Estimates from a network trained on simulations for materials that may not exist (not first-principles results).

Cd4P4Se5S5 (Aea2) by ML-r2SCAN+rVV10 → highest phonon frequency 542 cm-1
K$_{2}$GeBS$_{4}$ (#31) by ML-r2SCAN+rVV10 → highest phonon frequency 763 cm-1
LiI3O8 (P-4) by ML-DFT-r2SCAN → highest phonon frequency 850 cm-1
La$_{4}$PtO$_{7}$ (#12) by ML-DFT-r2SCAN → highest phonon frequency 680 cm-1